Surrogate-model predictions

[ML-estimated r²SCAN+rVV10] L12 NbRh₃ (111) with a hexagonal Be (101̄1) overlayer: ideal work of separation = 4.83 J/m^2